Estimates from a network trained on simulations for possibly hypothetical materials.

We ran ML-r2SCAN+rVV10 on SrLaAsSe (R3m) and found that its transverse sound speed is 2.60 km/s.